1. titanium-zirconium amorphous alloy (85 at.% Ti and 15 at.% Zr): ML-r2SCAN (remark: a learned potential made the glass) dens. 4.98 g/cm³
2. amorphous Nb66Si22Ti12 oxide: ML-r²SCAN+rVV10 (remark: a learned potential made the glass) formation energy -2.91 eV atom⁻¹
3. KLuS2(10-14)/cubic ZnS(110) heterointerface: ML-r²SCAN+rVV10 with HSE06 band edges VBO (film relative to the substrate) 0.17 eV
4. orthorhombic Hg2EuCu3O7 [Pmmm]: ML-r2SCAN shear modulus G 36.8 GPa
5. MgZrGaAl [Pmmm]: ML-r2SCAN compression modulus 93 GPa
6. Ta2Si/CdZnTe2(110) contact: ML-r2SCAN interfacial energy 1.51 J m-2
7. orthorhombic Pb2GaSbS5 [Cmc2_1]: ML-HSEsol estimated band gap Eg 1.73 eV
8. a-Hf-La-Bi-O (cation ratio Hf:La:Bi = 45:33:22): ML-r²SCAN+rVV10 (remark: a learned potential made the glass) formation energy -3.25 eV atom⁻¹
9. amorphous Hf72Si20Sr8 oxide: ML-r²SCAN with HSE06's shift (remark: a learned potential made the glass; this method failed a lab check) estimated Tauc gap 5.69 eV
10. monoclinic Zn2Be2TeSe3 [Pc], antimony at the selenium position: an ML model of the study of a defect (r²SCAN, against HSE06's band edges, with one trapped carrier's self-interaction removed) (remark: further charges may be stable) defect formation enthalpy at mid-gap EF under the growth conditions most favourable to the defect 0.81 eV
11. monoclinic Bi4Al7CrS18 [P2]: ML-r²SCAN+U hole effective mass mp* 3.9 m₀
12. Li6ZnCd3Sb2O12 [P2]: ML-r2SCAN formation enthalpy -1.79 eV atom⁻¹
13. trigonal KY3In2Te3 [P3m1]: ML-r²SCAN+rVV10 formation enthalpy -1.24 eV atom⁻¹
14. monoclinic NbCr6Ni2Pt16 [P2_1/m]: ML-r2SCAN compression modulus 224 GPa
15. amorphous gallium-tantalum-selenium (23 at.% Ga, 15 at.% Ta and 62 at.% Se): ML-r²SCAN+rVV10 (remark: a learned potential made the glass) dens. 5.87 g/cm³
16. hexagonal Ge [P6_3/mmc], dilute solid solution of iron: ML-r2SCAN enthalpy of dissolution of the solute from its elemental form 1.70 eV